Note: every value here is a machine-learned estimate of the named method's result; none was calculated or measured. Some random noise has been added.

According to ML-r2SCAN meta-GGA, the work of separation (relaxed separated slabs minus the joined interface, per unit area, with the impurity on its preferred side) for the Ir (111)-on-ZnGa2O4 (001) (spinel structure) interface carrying nitrogen at an areal density of 6.5 nm^-2 (remark: not checked against measurements) equals 0.5 J/m2.
With ML-r2SCAN meta-GGA, the dopant segregation energy (best interface site relative to the semiconductor interior, negative if the interface is preferred) for the Se_Si substitutional defect at the buried interface of VGe2 (CrSi2 type)-covered SiGe (001) (remark: an idealized interface) is about -2.2 eV.
In ML-r2SCAN meta-GGA, the interfacial work of separation associated with Sb (0001) deposited over titanium impurities at 6.6e14 cm⁻² on PdCoO2 (01-12) (delafossite structure) (remark: not checked against measurements) is about 0.1 J/m2.
ML-r2SCAN meta-GGA relaxed adhesion energy (work per area to split the interface, minimized over which surface keeps the impurity) for La (111) bonded to Al-terminated Ti3AlC2 (0001) (312 MAX structure) with sulfur at an areal density of 12.3 nm^-2 in between (remark: not checked against measurements): about 0.0 J/m2.
The E<sub>bind</sub> (energy released on pairing) for neutral pair from neutral constituents that ML-HSE06 hybrid DFT assigns to the Al-As pair (Al<sub>i</sub>–As<sub>Ge</sub>) in zinc-blende SiGe (F-43m, an ordered alloy) is about 0.4 eV.
This section concerns a Mn–Pd defect pair (Mn_Si–Pd_i) in zinc blende Si0.5Ge0.5 (F-43m, an ordered alloy), whose binding energy (positive if they attract) (between neutral defects) in ML-HSE06 hybrid DFT is 1.7 eV.
